Estimated by a model fitted to DFT

Task: estimate the ML-predicted HSE result for the Br_{O}–Ta_{Al} center in theta-aluminum oxide (remark: shallow levels aren't counted).
Answer: (3+/2+) level's depth below the conduction band minimum 3.17 eV

Task: estimate the estimated HSE result for the Nb_{La}–P_{O} center in hexagonal lanthana in P-3m1, no. 164 (remark: shallow levels aren't counted).
Answer: (1+/0) level's depth below the conduction band minimum 1.35 eV